Estimated by a model fitted to DFT

Task: estimate the ML-predicted HSE06 result for a single Li interstitial adjacent to the Ca-on-Si substitution in α-quartz SiO2 (remark: shallow levels aren't counted).
Answer: thermodynamic charge transition level (+2/+1) from the valence band 0.35 eV

Q: What does surrogate HSE06 give for Fe on Si's site next to K on Si's site in beta-Si3N4?
A: The neutral binding energy is 1.22 eV.